Surrogate-model predictions

I-42d CuGaS2(101) on P21/m ZrSe3(001)
functional: estimated r2SCAN+rVV10
interfacial work of separation: 0.31 J m⁻²